Approximate values from a learned model for real and hypothetical materials.

Formula	Space group	Case	Functional	Remark	Result
ScNiSb	Pmma	(1 0 0) face	ML-RPBE	-	CO adsorption energy (RPBE) -1.8 eV
amorphous Zr0.8Er0.2O1.38N0.35 on SiGe3	-	-	ML-r2SCAN with hybrid band edges	a learned potential made the glass; this method failed a lab check; 4f levels left out	CBO (Zr₀.₈Er₀.₂O₁.₃₈N₀.₃₅ − SiGe₃) 1.5 eV
In (101)/NiSi (111) interface	-	-	ML-r2SCAN+rVV10	this method failed a lab check	interfacial work of separation 1.8 J/m2
Ag₃PSe₄ (010) contacted by PtGe (011)	-	-	ML-r2SCAN+rVV10 with HSE06 band edges	this method failed a lab check	electron Schottky barrier 0.5 eV
FeB4 on CdSe(0001)	-	-	ML-r2SCAN with HSE06 band edges	this method failed a lab check	electron Schottky barrier -0.3 eV
B₂Al₂Sb₂O₉	Pbam	-	ML-r2SCAN meta-GGA	-	static k value 11
Cd₃Se₂S	Cc	neutral vacant Cd site, μ_Cd at the Cd-rich limit	ML-r2SCAN+rVV10	-	E_f 3.8 eV
junction between In₀.₅₆₂₅Al₀.₂₅Ga₀.₁₈₇₅As and Ga₀.₇₅Al₀.₂₅Sb on a (001) GaAs substrate	-	-	ML-HSE06 + SOC	this method failed a lab check	VBO (In₀.₅₆₂₅Al₀.₂₅Ga₀.₁₈₇₅As − Al₀.₂₅Ga₀.₇₅Sb) -1.0 eV